monoclinic La₄SbTe₂S [P2/m, No. 10] by ML-r²SCAN+rVV10 -> Debye temperature θD from the average phonon frequency 223 K